Calculated results with some random noise added

4H-SiC (space group P63mc), F on C's site next to interstitial N / approximate HSE06 (remark: F_C–N_i can rearrange into a lower defect; N_i can rearrange into a lower defect) / association energy for E_F at the CBM (positive = bound) 2.38 eV
alpha-Al₂O₃, pair made of a Hf substitutional on Al and a Hf substitutional on Al / approximate HSE06 (remark: some electrons of Hf_Al–Hf_Al(-3) may be the host's own) / trap level E_t − E_v (2-/3-) 7.99 eV
fcc Ni, O diffusing interstitially / approximate r2SCAN / migration barrier in all three dimensions 0.78 eV
diamond cubic Si (space group Fd-3m), Sb on Si's site next to a vacancy of Si / approximate HSE06 / association energy for E_F at midgap (positive = bound) 1.41 eV
α-quartz GeO₂ (space group P3₁21), pair made of a N substitutional on O and a P substitutional on Ge / approximate HSE06 (remark: the host may rearrange around P_Ge(-1)) / association energy for E_F at the CBM (positive = bound) 1.26 eV
β-Ga₂O₃ (space group C2/m), pair made of a H interstitial defect and the O self-interstitial / approximate HSE06 (remark: the host may rearrange around H_i–O_i(0)) / association energy for neutral pair from neutral constituents (positive = bound) 1.48 eV
β-Si₃N₄, pair made of a C substitutional on N and a P substitutional on Si / approximate HSE06 / trap level E_t − E_v (2+/+) 0.42 eV
HfZrO4 (space group Pc), N on O's site next to Sr on Hf's site, an ordered alloy / approximate HSE06 / association energy for (N_O-Sr_Hf)⁻ formed from N_O⁺ + Sr_Hf²⁻ (positive = bound) 0.49 eV